Estimated by a model fitted to DFT

| Crystal | Symmetry | Case | Theory | Remark | Result |
|---|---|---|---|---|---|
| monoclinic HfO2 | - | Y at a Hf site next to a Fe_i interstitial | ML-estimated HSE06 | shallow levels aren't counted | transition level for -2/-3 relative to the VBM 5.68 eV |
| 4H-SiC | P63mc | nearest-neighbour configuration of P on the Si sublattice and substitutional Pt on the C site | estimated HSE06 | shallow levels aren't counted | transition level below conduction band (+3/+2) 3.07 eV |
| Si | - | B(i)(0), diamond-cubic | estimated r2SCAN | - | activation energy for migration 0.73 eV |
| α-Al2O3 | - | Ga at a site normally held by Al paired with a single Cl interstitial at nearest-neighbour distance | ML-estimated HSE06 | - | binding energy of the neutral pair 0.21 eV |